Machine-learning estimates, not calculations

zinc-blende GaAs [F-43m], As on Ga's site next to a vacancy of Ga / ML-predicted HSE06 (remark: shallow levels aren't counted) / charge transition level (+1/0) below the conduction band minimum 1.26 eV